Please note that all values here are machine-learned estimates of the indicated method's results, not actual calculations or measurements. Some random noise has been added.

Entry for Nb at an interstitial site where V3Pd (relaxed from COD 1523039) meets Si (111) (remark: an idealized interface): ML-estimated r2SCAN segregation energy per atom (most stable interface position minus a position inside the semiconductor) = about -3.1 eV.
ML-estimated HSE06 binding energy (positive if they attract) (between neutral defects) for a H interstitial defect complexed with a Sc substitutional on Ge in zinc blende Si0.5Ge0.5 (ordered alloy structure): 1.8 eV.
When the TiN (001)/VB (101) (CrB type) boundary decorated with a sheet density of 5.9e14 N atoms per cm² (remark: this method has passed no lab check, and failed one on pairs that react) is treated with ML-estimated r²SCAN+rVV10, the work of separation (relaxed, with the impurity staying on whichever surface gives the lower energy) is about 3.4 J/m2.
ML-estimated r²SCAN+rVV10 relaxed separation energy per unit area for V (110) bonded to Hf-terminated SrHfO3 (101) (orthorhombic perovskite type) with a sheet density of 9.0e14 Ti atoms per cm² in between (remark: this method failed a lab check: a work of adhesion's change between two substrates): about 2.27 J/m2.
